Machine-learning estimates, not calculations

Q: What does ML-predicted r²SCAN+rVV10 give for Yb (100) with a Pt (111) overlayer?
A: The ideal work of separation (W_sep) is 4 J/m2.

Task: estimate the ML-predicted r²SCAN+rVV10 result for I41/amd Sn(110) on P-3m1 CaZn2As2(10-11) (remark: this method failed a lab check: work of separation).
Answer: ideal work of separation (W_sep) 0.59 J/m2

Task: estimate the ML-predicted r²SCAN+rVV10 result for SrF2 (110) with a RuAl (110) overlayer (remark: this method failed a lab check: work of separation).
Answer: ideal work of separation (W_sep) 0.61 J/m2

Q: What does ML-predicted r²SCAN+rVV10 give for Ag2SiS3 (001) with a ZnF2 (100) overlayer?
A: The ideal work of separation (W_sep) is 0.42 J/m2.

Task: estimate the ML-predicted r²SCAN+rVV10 result for K3P (10-10) with an AuSn4 (001) overlayer (remark: this method failed a lab check: work of separation).
Answer: ideal work of separation (W_sep) 1 J/m2

Q: What does ML-predicted r²SCAN+rVV10 give for BaSnO3 (100) with an AlInAs2 (100) [zincblende (110)] overlayer?
A: The ideal work of separation (W_sep) is 1.69 J/m2.

Task: estimate the ML-predicted r²SCAN+rVV10 result for As2Se3 (010) with a TiW (110) [bcc (110)] overlayer (remark: this method failed a lab check: work of separation).
Answer: ideal work of separation (W_sep) 2.66 J/m2

Q: What does ML-predicted r²SCAN+rVV10 give for TiPtGe (110) with a SiSe2 (110) overlayer?
A: The ideal work of separation (W_sep) is 0.87 J/m2.

Task: estimate the ML-predicted r²SCAN+rVV10 result for C2/m TaSb2(20-1) on Pbcn V2C(110).
Answer: ideal work of separation (W_sep) 3.31 J/m2

Q: What does ML-predicted r²SCAN+rVV10 give for Si (100) with a NdCd (100) overlayer (remark: this method failed a lab check: work of separation)?
A: The ideal work of separation (W_sep) is 3.77 J/m2.

Task: estimate the ML-predicted r²SCAN+rVV10 result for Rb2PtC2 (10-10) with a Ni3C (11-23) overlayer (remark: this method failed a lab check: work of separation).
Answer: ideal work of separation (W_sep) 0.71 J/m2

Q: What does ML-predicted r²SCAN+rVV10 give for P42/nmc HfO2(001) on Pm-3m K3OI(110)?
A: The ideal work of separation (W_sep) is 0.36 J/m2.

Task: estimate the ML-predicted r²SCAN+rVV10 result for AlSb (111)A with a FeNi3 (111) overlayer (remark: this method failed a lab check: work of separation).
Answer: ideal work of separation (W_sep) 2.39 J/m2

Task: estimate the ML-predicted r²SCAN+rVV10 result for Bi(0001) on TiC(001) (rock salt structure) (remark: this method has passed no lab check, and failed one on pairs that react).
Answer: separation work 0.64 J/m2

Q: What does ML-predicted r²SCAN+rVV10 give for Cs2HgO2 (001) with a ZnO2H2 (101) overlayer?
A: The ideal work of separation (W_sep) is 0.46 J/m2.

Q: What does ML-predicted r²SCAN+rVV10 give for Fd-3m PrMg2(100) on Cmc21 WP2(010)?
A: The ideal work of separation (W_sep) is 2.71 J/m2.